# Output of a DFT surrogate for real and hypothetical materials

We ran ML-r2SCAN with hybrid band edges on the interface between amorphous Be₀.₈Si₀.₂O₁.₂ and 4H-SiC (remark: a learned potential made the glass; this method failed a lab check) and found that its electron barrier is 2.21 eV.
We ran ML-r2SCAN with hybrid band edges on the interface between amorphous La₀.₈Sr₀.₂O₁.₄ and 4H-SiC (remark: a learned potential made the glass; this method failed a lab check) and found that its electron barrier is -0.14 eV.
When amorphous Zr2Tm2O7 on 3C-SiC is calculated with ML-r2SCAN with hybrid band edges (remark: a learned potential made the glass; this method failed a lab check; 4f levels left out), the electron barrier is 2.55 eV.
When the interface between amorphous MgO₀.₈₆N₀.₁ and 3C-SiC is calculated with ML-r2SCAN with hybrid band edges (remark: a learned potential made the glass; this method failed a lab check), the electron barrier is 1.76 eV.